Neural-network predictions for possibly hypothetical materials.

We ran ML-r²SCAN+rVV10 with HSE06 band edges on In(101) on La2SiO5(100) (X1 oxyorthosilicate structure) and found that its Schottky barrier height for electrons is 2.25 eV. When a-Ge$_{0.5}$Sb$_{0.1}$Se$_{0.4}$ is calculated with ML-r²SCAN with HSE06's shift (remark: a learned potential made the glass; this method failed a lab check), the estimated Tauc gap energy E$_T$ is 0.57 eV. When monoclinic FeSn$_2$O$_4$·2H$_2$O [C2/c] is calculated with ML-r²SCAN+U+rVV10 and HSE06, the total (electronic + ionic) dielectric constant is 10.8. We ran ML-DFT-r2SCAN on monoclinic MgCoZn$_{12}$ [C2/m] and found that its estimated E$_g$ is 0.00 eV. We ran ML-DFT-HSE06 on a Si substitutional on P in monoclinic ZnP$_2$O$_6$ [C2/m] (remark: further charges may be stable) and found that its trap level E$_t$ − E$_v$ (+/0) is 0.26 eV. When amorphous SiO$_2$/HfO$_2$ with a mixed-oxide dipole layer (75% Al, 25% Te) is calculated with ML-DFT-r2SCAN (remark: a learned potential made the glass; this method failed a lab check; the HfO2 is largely crystalline), the change in threshold voltage is -0.069 V. When the (0001) face of hexagonal ScPdB$_3$ [P$\bar{6}$m2] is calculated with ML-DFT-r2SCAN, the electron work function is 4.40 eV. When monoclinic Y$_6$SnAs$_2$Te$_3$ [C2/m] is calculated with ML-r²SCAN+rVV10, the plasma frequency is 3.50 eV. We ran an ML model of the study of a defect (r²SCAN, against HSE06's band edges) on a Si substitutional on Al in monoclinic Ag$_2$Al$_2$Te$_3$S [C2] (remark: further charges may be stable) and found that its formation energy of the defect with the Fermi level at mid-gap, under growth conditions that favour it is 0.90 eV. When rhombohedral Ac$_3$LaPu$_2$Pa$_2$O$_{12}$ [R3m] is calculated with ML-DFT-r2SCAN, the estimated E$_g$ is 0.00 eV. We ran ML-r²SCAN+rVV10 on the 1L MoSe$_2$/In(001) interface and found that its ideal work of separation (unrelaxed) is 0.41 J m-2. When Na diffusion via vacancies in tetragonal Na$_6$La$_4$Se$_7$O$_2$ [P4/mnc] (ion charge: 1, path: the easiest) is calculated with ML-r²SCAN on a learned potential's paths, the diffusion barrier is 0.45 eV. When a-TiO$_2$-HfO$_2$-B$_2$O$_3$ (40.8 mol% HfO$_2$ and 4.7 mol% B$_2$O$_3$, balance TiO$_2$) is calculated with ML-r²SCAN+rVV10 (remark: a learned potential made the glass), the formation energy per atom is -3.40 eV/atom. We ran ML-r²SCAN with HSE06's shift on a-PbO-HfO$_2$-Nb$_2$O$_5$ (41.5 mol% HfO$_2$ and 3.6 mol% Nb$_2$O$_5$, balance PbO) (remark: a learned potential made the glass; this method failed a lab check) and found that its estimated Tauc gap energy E$_T$ is 3.15 eV. When orthorhombic LiPrMo$_2$O$_8$ [Pccm] is calculated with ML-DFT-r2SCAN, the high-frequency dielectric constant ε$_∞$ is 3.76. We ran ML-r²SCAN+U on the (010) face of monoclinic MgTeO$_4$ [P2/c] and found that its ionization energy is 7.69 eV. When monoclinic Gd$_3$BiO$_3$(20$\bar{1}$) on a cubic perovskite KTaO$_3$(100) substrate is calculated with ML-r²SCAN+rVV10 with HSE06 band edges (remark: 4f levels left out), the E$_v$(Gd$_3$BiO$_3$) - E$_v$(KTaO$_3$) is 4.23 eV. We ran ML-r²SCAN+rVV10 on Cs3WSe4 [Pnma] and found that its m$_h$* is 8.9 m_e. When amorphous In63Ti30Ta7 oxide is calculated with ML-r²SCAN with HSE06's shift (remark: a learned potential made the glass; this method failed a lab check), the estimated Tauc gap energy E$_T$ is 3.54 eV. We ran ML-r²SCAN+rVV10 on the neutral Th vacancy in trigonal CsTh$_2$As$_3$ [P$\bar{3}$m1] (thorium chemical potential at its upper limit) and found that its E$_{form}$ is 6.53 eV. We ran ML-r²SCAN+rVV10 on the (010) surface of Sr4GeTe2 [Pbam] and found that its E$_{surf}$ is 0.60 J m-2. When monoclinic CdSeCl [C2] is calculated with ML-r²SCAN+rVV10, the electron band mass is 0.53 m_e. When the (112) face of tetragonal Dy$_3$Lu$_2$Se$_7$ [I4$_1$/a] is calculated with ML-r²SCAN+rVV10, the E$_{surf}$ is 0.79 J m-2. When the 1L Bi$_2$Te$_3$/Ir(110) interface is calculated with ML-r²SCAN+rVV10 with HSE06 band edges (remark: this method failed a lab check), the Schottky barrier height for electrons is -0.52 eV.